ML-DFT-r2SCAN predicts that YIrZn (P-62m, No. 189) has an atomic volume of 19 Å³ per atom.